Within ML-r2SCAN+rVV10, AlMo<sub>2</sub>O<sub>6</sub>F·2H<sub>2</sub>O [C2/m] is found to have a bulk modulus B<sub>0</sub> of 53 GPa.
Within ML-r2SCAN+rVV10, the Ag<sub>3</sub>Au<sub>2</sub> (1 0 1) surface [I4/mmm] is found to have a work function φ of 4.61 eV.
Within ML-r2SCAN+rVV10, amorphous hafnium lanthanum aluminum oxide (La/(Hf+La+Al) = 0.28, Al/(Hf+La+Al) = 0.2) (remark: a learned potential made the glass) is found to have a formation energy per atom of -3.67 eV per atom.
Within ML-r2SCAN+rVV10, Cs2Hg3Br8 [C2/m] is found to have an average electron effective mass of 0.54 m_e.
The (10-1) surface of Pr4As3S [P2/c] was studied in ML-DFT (r2SCAN), where its work function φ equals 3.12 eV.
BaSrMn<sub>2</sub>PS<sub>6</sub> [P-1] was studied in ML-DFT (r2SCAN), where its average electron effective mass equals 2.9 m_e.
Within ML-r2SCAN with hybrid band edges, the a-Ta<sub>0.8</sub>Sc<sub>0.2</sub>O<sub>2.3</sub>/InAs insulator-semiconductor interface (remark: a learned potential made the glass; this method failed a lab check) is found to have a conduction band offset (CBO, Ta<sub>0.8</sub>Sc<sub>0.2</sub>O<sub>2.3</sub> relative to InAs) of 2.78 eV.
Within ML-DFT (r2SCAN), the RhPt<sub>5</sub>Zn<sub>4</sub> (1 1 3) surface [P4/mmm] is found to have a specific surface energy of 1.71 J/m².
Within ML-r2SCAN with HSE06 band edges, a V<sub>2</sub>H contact on BP(001) (remark: this method failed a lab check) is found to have a Schottky barrier to the conduction band of 0.98 eV.
the MoP(0001)/Nb<sub>3</sub>Sn(110) interface was studied in ML-r2SCAN+rVV10 (remark: this method failed a lab check), where its W<sub>sep</sub> equals 5.61 J/m².
Lu(SeO<sub>3</sub>)F [P2<sub>1</sub>/c] was studied in ML-DFT (r2SCAN) (remark: without LO-TO splitting), where its ω<sub>max</sub>(Γ) equals 844 cm-1.
Within ML-r2SCAN with HSE06 band edges, a Mo<sub>3</sub>Ga contact on Ge(110) (remark: this method failed a lab check) is found to have a Schottky barrier to the conduction band of 0.52 eV.
Within an ML model of the study of a defect (r2SCAN+rVV10, against HSE06's band edges), the N interstitial in ScInGa<sub>2</sub>S<sub>6</sub> [P3<sub>1</sub>] (remark: further charges may be stable) is found to have an energy of formation of the defect with the Fermi energy at the gap centre, in the growth limit that favours it of 2.93 eV.
Within ML-r2SCAN+rVV10, amorphous Ta35Cu28Si37 at 2.283 g/cm³ (remark: a learned potential made the glass) is found to have an elastic modulus of 174 GPa.
Within ML-r2SCAN+rVV10, the Sn(100)/Sr<sub>3</sub>P<sub>4</sub>(100) interface (remark: this method failed a lab check) is found to have a W<sub>sep</sub> of 0.90 J/m².
BaCuFe [P4/nmm] was studied in ML-r2SCAN+rVV10, where its ΔH<sub>f</sub> equals 0.20 eV per atom.
the Ni(001)–C-terminated MoC(0001) interface was studied in ML-r2SCAN+rVV10 (remark: this method failed a lab check), where its W<sub>sep</sub> equals 6.29 J/m².
Within ML-r2SCAN+rVV10, YGeI<sub>2</sub>F<sub>3</sub> [P2<sub>1</sub>2<sub>1</sub>2<sub>1</sub>] (remark: without LO-TO splitting) is found to have an ω<sub>max</sub>(Γ) of 471 cm-1.
hexagonal Si<sub>3</sub>N<sub>4</sub>(0001)/BaAu<sub>2</sub>P<sub>4</sub>(001) was studied in ML-r2SCAN+rVV10 with HSE06 band edges, where its VBO (Si<sub>3</sub>N<sub>4</sub> relative to BaAu<sub>2</sub>P<sub>4</sub>) equals -1.36 eV.
InBi<sub>2</sub>O<sub>4</sub>I [P4/mmm] was studied in ML-DFT (r2SCAN), where its average electron effective mass equals 0.227 m_e.
Within ML-DFT (r2SCAN), amorphous aluminum germanium lanthanum oxide (Ge/(Al+Ge+La) = 0.33, La/(Al+Ge+La) = 0.28) (remark: a learned potential made the glass) is found to have a predicted band gap including tail states of 4.01 eV.
Within ML-DFT (r2SCAN), the Sc<sub>6</sub>Te<sub>2</sub>O (0 0 1) surface [P2<sub>1</sub>/c] is found to have a specific surface energy of 1.00 J/m².
amorphous tellurium magnesium tungsten oxide (Mg/(Te+Mg+W) = 0.18, W/(Te+Mg+W) = 0.09) was studied in ML-DFT (r2SCAN) (remark: a learned potential made the glass), where its ε<sub>s</sub> equals 19.3.
the a-MgO<sub>0.61</sub>N<sub>0.26</sub>/1L-MoS<sub>2</sub> insulator-semiconductor interface was studied in ML-r2SCAN with hybrid band edges (remark: a learned potential made the glass; this method failed a lab check), where its conduction band offset (CBO, Mg<sub>1</sub>O<sub>0.61</sub>N<sub>0.26</sub> relative to MoS<sub>2</sub>) equals 1.86 eV.